Estimated by a model fitted to DFT

| Crystal | Functional | Remark | Result |
|---|---|---|---|
| P4132 Mo3Al2C(110) on F-43m GaAs(110) | ML-predicted r2SCAN+rVV10 | this method failed a lab check: work of separation | interface separation energy 1.98 J m-2 |
| B₁₃C₂(011̄2)/BaAg₅(112̄1) | ML-predicted r2SCAN+rVV10 | - | interface separation energy 2.75 J m-2 |
| Ag₂SeO₄(001)/SrCO₃(001) | ML-predicted r2SCAN+rVV10 | - | interface separation energy 0.7 J m-2 |
| TiW(111) [bcc (111)]/ZrW₂(100) | ML-predicted r2SCAN+rVV10 | - | interface separation energy 5.2 J m-2 |
| Ca(111) on YF3(001) (β-YF3 structure) | ML-predicted r2SCAN+rVV10 | this method failed a lab check: a work of adhesion's change between two substrates | work of interfacial separation per unit area 1 J m-2 |
| Ni(111)/SrHBr(001) | ML-predicted r2SCAN+rVV10 | this method failed a lab check: work of separation | interface separation energy 0.5 J m-2 |
| trigonal GeO₂(101̄1)/LiI(110) | ML-predicted r2SCAN+rVV10 | - | interface separation energy 0.9 J m-2 |
| Pm-3m YPt3(100) on I4/mmm Ba2ZrO4(110) | ML-predicted r2SCAN+rVV10 | this method failed a lab check: work of separation | interface separation energy 1.4 J m-2 |
| Co₂Al₉(001)/InGaSb₂(001) [zincblende (100)] | ML-predicted r2SCAN+rVV10 | this method failed a lab check: work of separation | interface separation energy 1.76 J m-2 |
| P42/mnm NiF2(110) on P-4m2 InGaSb2(001) [zincblende (100)] | ML-predicted r2SCAN+rVV10 | - | interface separation energy 0.58 J m-2 |
| ZrC(100)/Nb₃B₄(101) | ML-predicted r2SCAN+rVV10 | - | interface separation energy 3.03 J m-2 |
| K₂Pt(110)/Dy₂O₃(110) | ML-predicted r2SCAN+rVV10 | - | interface separation energy 0.97 J m-2 |
| Pd(001) on O-terminated delafossite-type PdCoO₂(0001) | ML-predicted r2SCAN+rVV10 | this method has passed no lab check, and failed one on pairs that react | work of interfacial separation per unit area 2.54 J m-2 |
| NbAu₂(101̄0)/ZnO₂H₂(010) | ML-predicted r2SCAN+rVV10 | this method failed a lab check: work of separation | interface separation energy 2.28 J m-2 |
| cubic HfO₂(111)/LiRhO₂(101̄4) | ML-predicted r2SCAN+rVV10 | - | interface separation energy 1.53 J m-2 |
| Pt₃Si(111̄)/TiAl₃(112) | ML-predicted r2SCAN+rVV10 | - | interface separation energy 4.08 J m-2 |
| SrSn(001)/Zr(101̄1) | ML-predicted r2SCAN+rVV10 | - | interface separation energy 1.92 J m-2 |
| KH(100)/BaAu₂P₄(001) | ML-predicted r2SCAN+rVV10 | - | interface separation energy 0.69 J m-2 |
| NbP(101)/BaPd(111) | ML-predicted r2SCAN+rVV10 | - | interface separation energy 2.51 J m-2 |
| cubic C(100)/hexagonal ZnS(0001)A [4H polytype] | ML-predicted r2SCAN+rVV10 | - | interface separation energy 2.61 J m-2 |
| Cu₃VSe₄(110)/BaB₂Se₆(001) | ML-predicted r2SCAN+rVV10 | - | interface separation energy 0.5 J m-2 |
| I4/mcm SrS2(112) on I-4 InPS4(100) | ML-predicted r2SCAN+rVV10 | - | interface separation energy 0.43 J m-2 |
| Ta₂C(0001)/YPt₂(110) | ML-predicted r2SCAN+rVV10 | - | interface separation energy 4.45 J m-2 |
| Ir(100)/ilmenite-type CaSnO₃(011̄2) | ML-predicted r2SCAN+rVV10 | this method failed a lab check: work of separation | interface separation energy 1.85 J m-2 |
| Na(110) on TiO₂(001) (anatase type) | ML-predicted r2SCAN+rVV10 | this method failed a lab check: a work of adhesion's change between two substrates | work of interfacial separation per unit area 1.35 J m-2 |
| WP₂(010)/Ag(110) | ML-predicted r2SCAN+rVV10 | - | interface separation energy 1.46 J m-2 |
| PmPo(100)/CrN(100) | ML-predicted r2SCAN+rVV10 | this method failed a lab check: work of separation | interface separation energy 1.32 J m-2 |
| BiF₃(100)/Na₃OCl(100) | ML-predicted r2SCAN+rVV10 | - | interface separation energy 1.51 J m-2 |
| Nb₃Pt(111)/LaSeF(0001) | ML-predicted r2SCAN+rVV10 | this method failed a lab check: work of separation | interface separation energy 1.38 J m-2 |
| Sm₂O₂Te(103)/LiZnP(110) | ML-predicted r2SCAN+rVV10 | - | interface separation energy 0.79 J m-2 |
| Mo₂N(001)/PtSn(101̄0) | ML-predicted r2SCAN+rVV10 | - | interface separation energy 1.88 J m-2 |
| Pt(111)/Ca₂AsI(0001) | ML-predicted r2SCAN+rVV10 | this method failed a lab check: work of separation | interface separation energy 0.76 J m-2 |